{"formula": "amorphous W62Sn38 oxide", "xc": "ML-r²SCAN+rVV10", "remark": "a learned potential made the glass", "energy of formation from the elements [eV/atom]": -2.1}
{"formula": "amorphous Mg44Si39B17 oxide", "xc": "ML-r²SCAN+rVV10", "remark": "a learned potential made the glass", "energy of formation from the elements [eV/atom]": -2.9}
{"formula": "a-Te-Sn-Ge (13 at.% Sn and 13 at.% Ge, balance Te)", "xc": "ML-r²SCAN+rVV10", "remark": "a learned potential made the glass", "energy of formation from the elements [eV/atom]": 0.0}
{"formula": "a-S-Te-Ga (37 at.% Te and 9 at.% Ga, balance S)", "xc": "ML-r²SCAN+rVV10", "remark": "a learned potential made the glass", "energy of formation from the elements [eV/atom]": 0.0}